At the ML-r2SCAN, quasi-harmonic to first order level, RbLiSO4 (P21/c) shows a direction-averaged linear expansion coefficient αL(300 K) computed with the r2SCAN functional of 23.9 10⁻⁶/K. At the ML-r2SCAN+rVV10 level, the rhombohedral Bi2Te2S (0001)/tetragonal CuGaSe2 (110) interface (remark: this method failed a lab check) shows a work of interfacial separation of 0.23 J/m^2. At the ML-HSE06 + SOC level, the HgxZn1−xTe (x = 0.4375)–HgxMg1−xTe (x = 0.1875) heterointerface, coherently strained to (001)-oriented InP (remark: this method failed a lab check) shows a CBO (Hg0.1875Mg0.8125Te relative to Hg0.4375Zn0.5625Te) of 0.36 eV. According to ML-r2SCAN meta-GGA, AuAlWO6 (Pbcm) has an electronic contribution to the dielectric constant from r2SCAN of 5.23. At the ML-r2SCAN+rVV10 level, La3AgSb2Te2 (I2_12_12_1) shows a predicted band gap of 0.39 eV. At the ML-r2SCAN meta-GGA level, Sr9Ca3V12Fe5Pt3 (P4/mmm) shows a K0 of 38.0 GPa. According to ML-r2SCAN meta-GGA, SrCaNp2O8 (P2/c) has an effective mass of electrons of 8.6 m_0. At the ML-r2SCAN meta-GGA level, La4Y6AlGa6Pd3 (P4/mbm) shows a shear modulus G of 31.4 GPa. According to ML-r2SCAN meta-GGA, Sb4V2O11 (P2_1/c) has a K0 of 28.9 GPa. At the ML-r2SCAN meta-GGA level, ZrSi deposited on O-terminated diamond (001) shows an interfacial energy of -4.01 J/m^2. At the ML-r2SCAN+rVV10 level, BaAg2PuCl8 (P-1) shows a predicted band gap of 0.40 eV. According to ML-HSE06 hybrid DFT, Cr on Ga's site in Ag2InGaS4 (I-4) (remark: further charges may be stable) has a charge-state transition level (0/+) referenced to the VBM of 0.35 eV.